# Surrogate-model predictions for possibly hypothetical materials (not simulated directly)

Crystal & Method & Remark & Ideal work of separation [J/m²] \\
\hline
Pt2Si(100)/Ta(100) stack & ML-r²SCAN+rVV10 & this method failed a lab check & 4.52 \\
Ba2SnO4(001)/LaSF(001) stack & ML-r²SCAN+rVV10 & this method failed a lab check & 0.48 \\
Fm-3m ScSb(100) on C2/c Ta2O5(100) & ML-r²SCAN+rVV10 & this method failed a lab check & 0.80 \\
FePt(001)/Sr2TiO4(110) stack & ML-r²SCAN+rVV10 & this method failed a lab check & 1.78 \\
NbRu(101)/MgV2O6(001) stack & ML-r²SCAN+rVV10 & this method failed a lab check & 2.29 \\
LaS(100)/hexagonal Co(0001) stack & ML-r²SCAN+rVV10 & this method failed a lab check & 2.05 \\
In(110)/YPt2(111) stack & ML-r²SCAN+rVV10 & this method failed a lab check & 2.56 \\
tetragonal GeO2(110)/MgO(100) stack & ML-r²SCAN+rVV10 & this method failed a lab check & 0.73 \\